compound; symmetry; system; method; remark; result
Sn(OCN)2; P-1, no. 2; -; ML-r²SCAN+rVV10; -; linear pressure coefficient of Eg -170 meV/GPa
Sc3In2Ga3Te4As4; P1, no. 1; -; ML-PBEsol+U; -; ωLO,max 282 cm⁻¹
RuSi4P4; P1; C on P's site, in the growth that favours it most; ML-r²SCAN with HSE06 band edges; further charges may be stable; formation energy in the +1 charge state with the Fermi level at the valence band maximum 2.4 eV
Cs3RbSb2O5; Cm, no. 8; -; ML-r²SCAN+rVV10 shifted to the HSE06 gap; -; predicted E_onset − Eg 0.08 eV
Sc2PdPtSb2; Pm, no. 6; -; ML-DFT-r2SCAN; -; DOS effective mass md* of the conduction band 1.9 m_0
AgZr3Pd2; P4mm, no. 99; -; ML-DFT-r2SCAN; -; solar-weighted absorptance of an optically thick sample 42 %
BaAgTaSe4; P2_1/m, no. 11; -; ML-r²SCAN+SOC; -; conduction band spin-splitting energy 0 meV
MgCd11Te4Se8; P2_12_12_1, no. 19; -; ML-r²SCAN+rVV10 shifted to the HSE06 gap; -; index of refraction along c at a wavelength of 589 nm 2.8
Sr2Al2Sn2Te; R-3m, no. 166; -; ML-DFT-r2SCAN; -; crystallographic density Dx 4.6 g cm⁻³
Zr2Pd2GaBi; I-42d, no. 122; -; ML-DFT-r2SCAN; -; sum of infrared (IR) band intensities 1126 km/mol
KCr3O5; C2/m; -; ML-DFT-HSE06; -; R (below Eg) 0.12
Sc2AuSn2; P-1, no. 2; -; ML-DFT-r2SCAN; -; reflectivity at 550 nm 51 %
BaSr16Cu7Sc7MoO48; P-1, no. 2; -; ML-DFT-HSE06; -; crystallographic density Dx 5.3 g cm⁻³
Y12Ni6Sn; Im-3, no. 204; -; ML-DFT-r2SCAN; -; AU 0.04
SrScAg10; Pmmm, no. 47; -; ML-DFT-r2SCAN; -; ratio of absorption cross-section to particle volume for a small sphere suspended in water at wavelengths of 400 to 700 nm 38 μm²/μm³
LiBaAs; P-6m2, no. 187; -; ML-r²SCAN+rVV10; -; Debye temperature 265 K